Values estimated by a neural network for materials that may not exist:

We ran ML-r²SCAN on K4PbO4 in P-1 and found that its zone-center wavenumber ν_LO of the highest longitudinal mode is 589 1/cm. When Ca₃(BO₃)As in #194 is calculated with ML-r²SCAN, the zone-center wavenumber ν_LO of the highest longitudinal mode is 1342 1/cm. We ran ML-r²SCAN on MgZn₂P₂ in #164 and found that its zone-center wavenumber ν_LO of the highest longitudinal mode is 349 1/cm. When Ba₃SnPoSe₇O₂ in #129 is calculated with ML-r2SCAN+rVV10, the zone-center wavenumber ν_LO of the highest longitudinal mode is 538 1/cm. When NaW(SO₄)₂ in #12 is calculated with ML-r2SCAN+U, the zone-center wavenumber ν_LO of the highest longitudinal mode is 1313 1/cm. When VGePPbO₈ in #15 is calculated with ML-r²SCAN, the zone-center wavenumber ν_LO of the highest longitudinal mode is 1106 1/cm. We ran ML-r²SCAN on SnB4O7 in Pmn21 and found that its zone-center wavenumber ν_LO of the highest longitudinal mode is 1318 1/cm. We ran ML-r²SCAN on KY2AgS4 in Cmcm and found that its zone-center wavenumber ν_LO of the highest longitudinal mode is 332 1/cm. We ran ML-r²SCAN on Ca₆GeO₈ in #167 and found that its zone-center wavenumber ν_LO of the highest longitudinal mode is 599 1/cm. We ran ML-r2SCAN+rVV10 on Rb₄OI₂ in #139 and found that its zone-center wavenumber ν_LO of the highest longitudinal mode is 298 1/cm. When Rb₃Fe₂Br₉ in #71 is calculated with ML-r2SCAN+U+rVV10, the zone-center wavenumber ν_LO of the highest longitudinal mode is 271 1/cm. When YRhV₂O₈ in #119 is calculated with ML-r²SCAN, the zone-center wavenumber ν_LO of the highest longitudinal mode is 975 1/cm. We ran ML-r²SCAN on NbO(AsO₄) in #85 and found that its zone-center wavenumber ν_LO of the highest longitudinal mode is 1032 1/cm. When Mn(SCN)₂ in #12 is calculated with ML-r2SCAN+rVV10, the zone-center wavenumber ν_LO of the highest longitudinal mode is 2253 1/cm. We ran ML-r²SCAN on CsMg₃Sn₂As₃P₂ in #156 and found that its zone-center wavenumber ν_LO of the highest longitudinal mode is 378 1/cm. We ran ML-r²SCAN on Sr₈BaSi₂O₁₄ in #5 and found that its zone-center wavenumber ν_LO of the highest longitudinal mode is 941 1/cm.